# Approximate values from a learned model for materials that may not exist

Calculations on C14H14O3Br (P-1) with ML-r²SCAN+rVV10 yield a m$_{h}$ of 8 m₀. Calculations on the β-Al$_{0.25}$In$_{0.25}$Ga$_{1.5}$O$_{3}$/β-(Al$_{0.375}$Ga$_{0.625}$)$_{2}$O$_{3}$ heterojunction (substrate: β-Al$_{0.5}$Ga$_{1.5}$O$_{3}$(001)) with an ML model of a dielectric-dependent hybrid with spin–orbit coupling (remark: this method failed a lab check) yield a ΔE$_{v}$ (first layer relative to the second layer) of 0.1 eV. Calculations on 1L-WS$_{2}$ in contact with PtTe$_{2}$ with ML-r²SCAN+rVV10 with HSE06 band edges (remark: this method failed a lab check) yield an n-SBH of 0.6 eV. With ML-r2SCAN, we obtain for Cs$_{2}$CdF$_{4}$ (#139) an ε(0) of 8. With ML-r2SCAN, we obtain for Cs$_{3}$AgSi$_{4}$ (#59) (temperature: 300) an average lattice thermal conductivity κ$_{L}$ at 300 K without isotope scattering (Boltzmann transport equation, r2SCAN) of 0.5 W/m-K. With ML-r2SCAN, we obtain for Yb/β-Ga$_{2}$O$_{3}$(010) an interface energy per unit area of -5.2 J m-2. Calculations on F-43m ZrCoBi(110) on Fm-3m Pd(111) with ML-r²SCAN+rVV10 (remark: this method failed a lab check) yield a work of separation per unit area of 3.8 J m-2. Calculations on Al$_{2}$Hf$_{2}$O$_{7}$ (#14) with ML-r2SCAN yield an estimated bandgap of 4.9 eV. Calculations on a BaSiO$_{3}$(001)/SnSb$_{2}$Te$_{4}$(0001) heterostructure with ML-r²SCAN+rVV10 with HSE06 band edges yield a ΔE$_{v}$ (film relative to the substrate) of -2.0 eV. Calculations on InAsSe$_{3}$ (#148) with ML-HSE06 yield a heat of formation of -0.3 eV per atom. With ML-r2SCAN, we obtain for CaSc$_{3}$N$_{4}$ (#194) an incompressibility of 171 GPa. With ML-r²SCAN with hybrid band edges, we obtain for the Ga$_{0.7}$Al$_{0.3}$O$_{1.5}$/InGaAs$_{2}$ heterojunction (remark: a learned potential made the glass; this method failed a lab check) a ΔE$_{c}$ (insulator relative to the semiconductor) of 1.2 eV. With ML-r2SCAN, we obtain for TiIrZn$_{2}$ (#11) a plasma energy ħω_p of 3.9 eV. With ML-r2SCAN, we obtain for the a-SiO$_{2}$/a-HfO$_{2}$ heterostructure with a ternary oxide interlayer of 50 cation% La and 50 cation% U (remark: a learned potential made the glass; this method failed a lab check; the HfO2 is largely crystalline) a Vth change of -0.33 V. Calculations on Ge-doped hcp-Co at 600 K with ML-r2SCAN yield a Gibbs free energy of grain boundary segregation of -0.3 eV. With ML-r2SCAN, we obtain for the Sr–Ba antisite pair in Ba$_{3}$Sr$_{2}$Cu$_{6}$S$_{8}$ (#156) (charge: 0) an E$_{f}$ (close antisite pair) of -0.1 eV. Calculations on Pr$_{3}$Zn$_{4}$LaF$_{12}$ (#26) with ML-r²SCAN+rVV10 yield a shear modulus G of 31 GPa. Calculations on CuAl(001) grown on GdVO$_{4}$(110) with ML-r²SCAN+rVV10 (remark: this method failed a lab check) yield a work of separation per unit area of 1.2 J m-2. With ML-r2SCAN, we obtain for Al with B in solid solution (700 K) a Gibbs free energy of grain boundary segregation of -0.8 eV. Calculations on Sr$_{4}$Ac$_{2}$NpUO$_{12}$ (010) (#8) (from the bulk band edges) with ML-HSE06 yield an E$_{vac}$ − E$_{VBM}$ of 4.2 eV. Calculations on a neutral O vacancy in Dy2TiO5 (Pnma) (O-rich) with ML-r2SCAN yield a formation energy of 6.1 eV. Calculations on TiGe$_{11}$N$_{16}$ (#6) with ML-r2SCAN (remark: without LO-TO splitting) yield a highest-frequency Γ mode without LO–TO splitting of 921 cm⁻¹. With ML-r²SCAN+rVV10 with HSE06 band edges, we obtain for a SnSb$_{2}$Te$_{4}$(0001)/PbI$_{2}$(0001) [4H polytype] heterostructure a ΔE$_{v}$ (film relative to the substrate) of 1.9 eV. Calculations on Nb$_{6}$V$_{6}$Ga$_{2}$SnPd (#187) with ML-r2SCAN yield a plasma energy ħω_p of 2.0 eV.